crystal & symmetry & method & splitting between the lowest and second-lowest conduction bands [eV] \\
\hline
TeO3 & P4/nmm & ML-DFT (r2SCAN) & 2.1 \\
SrWS₄ & I4₁/a & ML-r2SCAN+rVV10 & 0.1 \\